Estimates, from a fitted model

Columns: ML-estimated band gap energy [electron volts]; ML-estimated thermal conductivity [W m⁻¹ K⁻¹]
NaMnH₂In₀.₆C₀.₄SO₆ 3.92 1.4
cubic Ba₀.₆₈₁Eu₀.₃₂TiO₂.₈₇ (space group Pm3̄m, No. 221) 2.22 2.6
Mg1 S4 Sm2 2.83 2.2
CuBiSe₀.₆₂S₀.₃₈O 0.89 0.8
triclinic As1 Rb1 S2 (space group P1̄, No. 2) 2.37 1.2
AlCuH4 3.13 3.4
La₀.₉₉₅Ce₀.₀₀₅Cl₃ 6.82 1.4
B3 Li6 Se9 Y1 2.62 1.3
PbSe₀.₆S₀.₄ 0.27 1.3
Cd0.56Mg0.44O 3.39 6.3
K₁.₉₈Cu₀.₀₂Hg₃Ge₂S₈ 2.63 0.60
KF₀.₉Cl₀.₁ 9.30 3.9
Li2Ga2SiS6 4.07 2.6
MgH₁.₆₄F₀.₃₆ 5.26 7.0
Se0.02S0.98 (space group R-3) 2.56 1.6
Tl₄PbS₁.₅Te₁.₅ 0.45 0.41
As3 Fe1 Te10 0.43 0.9
Rb4SbInBr12 2.33 0.40
TiSe0.55S1.45 0.45 3.6
trigonal Bi₃.₂Cr₀.₈CdTe₇ (space group P3̄m1, No. 164) 0.20 0.74
Lu₀.₃₇Nd₀.₆₃VO₄ 3.55 6.1
CaBeH4O4 (space group I41/acd) 6.72 3.6
BaZrS₀.₂₃Se₂.₇₇ 1.26 0.77
Ag3 Hf1 S4 1.84 0.64
Cs2 Sn1 Te3 1.44 0.57
NaMnC3O3 2.94 3.5
K₀.₉₇Cs₀.₀₃F 10.43 4.5
Br9 I1 Pb2 V2 1.93 0.51
Os0.98Ru0.02AsS 1.27 14
tetragonal In₀.₇₂Ga₁.₂₈HgSe₄ (space group I4̄, No. 82) 1.80 1.0
Ga1.12In0.88HgS4 2.64 1.2
Ca1 Cs1 Nd1 S3 3.59 1.6